Throughout this document, values are a machine-learned model's estimates of what the named functional would produce, not calculations or measurements. Some random noise has been added.

With the ML-estimated r2SCAN+rVV10 functional, the relaxed separation work (lower of the values for leaving the impurity on the film or on the substrate) for the RuAl(110)/rutile-type IrO2(110) interface with H at a dose of 6.7e14 cm^-2 (remark: this method has passed no lab check, and failed one on pairs that react) works out to 2.08 J/m2.
Evaluating the relaxed separation energy per unit area for Mo(110) bonded to rhombohedral perovskite-type LaAlO3(10-10) with B at an areal density of 3.6 nm^-2 in between (remark: this method failed a lab check: a work of adhesion's change between two substrates) with ML-estimated r2SCAN+rVV10 gives about 1.5 J/m2.
In the ML-estimated r2SCAN+rVV10 description of Ir(001) bonded to B-type pentoxide-type Ta2O5(110) with O at 13.6 atoms per nm² in between (remark: this method failed a lab check: a work of adhesion's change between two substrates), the interfacial work of separation (both surfaces relaxed, impurity retained by the one that binds it more strongly) is about 0.5 J/m².
Property: bulk-to-interface segregation energy; system: Hf at an interstitial site placed at the Yb-on-Ge(110) interface (remark: an idealized interface); ML-estimated r2SCAN value: about -3.1 eV.
The ML-estimated r2SCAN value of the work of adhesion (energy per area to part the interface into relaxed surfaces, leaving the impurity where the energy is lower) for a film of W(110) on aluminium diboride-type ScB2(10-11) with an amount of O equivalent to 0.83 ML at the interface (remark: not checked against measurements) is 1.0 J/m².
For an extra Li atom between lattice sites as a nearest neighbour of a single Te atom replacing N in wurtzite GaN, the ML-estimated HSE06 neutral-pair binding energy is about 0.4 eV.
For the neutral complex binding energy of the N_Ge substitutional defect adjacent to substitutional Si on the Ge site in germanium, ML-estimated HSE06 yields about 0.3 eV.
The separation energy per unit area (after relaxation, impurity kept on the side that minimizes the energy) for Rh(111) in contact with Ta-ended tungsten carbide-type TaN(0001) across an interface containing a sheet density of 1.2e15 B atoms per cm² (remark: this method has passed no lab check, and failed one on pairs that react), according to ML-estimated r2SCAN+rVV10, is 6.0 J/m2.
The predicted interstitial trapping energy (energy before capture minus energy after, neutral charge states throughout) for the defect in Si made by adding interstitial Au to a complex of one vacancy and two Te on adjoining lattice sites, using ML-estimated HSE06, is 3.91 eV.
With the ML-estimated HSE06 functional, the neutral-state binding energy for an interstitial Ni atom and C substituting for Si side by side in Si works out to 0.22 eV.
